Output of a DFT surrogate for known or invented materials.

According to ML-r²SCAN, NiW on top of amorphous HfO2 (remark: a learned potential made the glass) has an ideal work of separation with unrelaxed surfaces of 2.4 J/m^2.

According to ML-r²SCAN, AuTi on amorphous HfSiO4 (remark: a learned potential made the glass) has an ideal work of separation with unrelaxed surfaces of 1.7 J/m^2.

At the ML-r²SCAN level, Pt3Pd on top of amorphous HfSiO4 (remark: a learned potential made the glass) shows an ideal work of separation with unrelaxed surfaces of 0.8 J/m^2.

At the ML-r²SCAN level, BaNb on top of amorphous HfO2, interfacial oxygen 4.5 nm⁻² (remark: a learned potential made the glass) shows an ideal work of separation with unrelaxed surfaces of 2.6 J/m^2.

According to ML-r²SCAN, Ba3Re on amorphous HfSiO4 (remark: a learned potential made the glass) has an ideal work of separation with unrelaxed surfaces of 2.5 J/m^2.

According to ML-r²SCAN, Ag3Rh on top of amorphous ZrO2 (remark: a learned potential made the glass) has an ideal work of separation with unrelaxed surfaces of 0.6 J/m^2.

According to ML-r²SCAN, crystalline TaC on top of amorphous HfSiO4 (remark: a learned potential made the glass) has an ideal work of separation with unrelaxed surfaces of 1.3 J/m^2.

At the ML-r²SCAN level, crystalline Ta3AlN4 on amorphous ZrO2 (remark: a learned potential made the glass) shows an ideal work of separation with unrelaxed surfaces of 2.3 J/m^2.

According to ML-r²SCAN, Ti3Ni on amorphous SiO2 (remark: a learned potential made the glass) has an ideal work of separation with unrelaxed surfaces of 3.0 J/m^2.

According to ML-r²SCAN, Be3Pt on top of amorphous ZrO2 (remark: a learned potential made the glass) has an ideal work of separation with unrelaxed surfaces of 3.5 J/m^2.

At the ML-r²SCAN level, crystalline Zr3MoN4 on top of amorphous HfO2 (remark: a learned potential made the glass) shows an ideal work of separation with unrelaxed surfaces of 2.3 J/m^2.

According to ML-r²SCAN, crystalline NiOs on amorphous ZrO2 with 7 O/nm² between them (remark: a learned potential made the glass) has an ideal work of separation with unrelaxed surfaces of 2.0 J/m^2.

At the ML-r²SCAN level, Ga on top of amorphous HfSiO4, interfacial oxygen 7 nm⁻² (remark: a learned potential made the glass) shows an ideal work of separation with unrelaxed surfaces of 1.9 J/m^2.

According to ML-r²SCAN, HfZr on top of amorphous HfSiO4 (remark: a learned potential made the glass) has an ideal work of separation with unrelaxed surfaces of 2.9 J/m^2.

At the ML-r²SCAN level, MgLa on top of amorphous Al2O3 (remark: a learned potential made the glass) shows an ideal work of separation with unrelaxed surfaces of 2.5 J/m^2.

At the ML-r²SCAN level, crystalline HfAlN2 on top of amorphous Al2O3, interfacial oxygen 7 nm⁻² (remark: a learned potential made the glass) shows an ideal work of separation with unrelaxed surfaces of 4.6 J/m^2.